Surrogate-model predictions

Crystal & Functional & Remark & Ideal work of separation (W_sep) [J/m²] \\
\hline
bcc tungsten(111)/MAX-phase Ti2GaN(0001) interface & ML-estimated r2SCAN+rVV10 & - & 4.6 \\
Cmcm YGe3(021) on Cmce Ga(100) & ML-estimated r2SCAN+rVV10 & - & 1.3 \\
rhombohedral sodium bismuthate (0001)/orthorhombic disilicon dinitride oxide (100) interface & ML-estimated r2SCAN+rVV10 & - & 0.5 \\
Pm-3m Ti3AlN(111) on R-3c CaCO3(10-11) & ML-estimated r2SCAN+rVV10 & this method failed a lab check: work of separation & 1.1 \\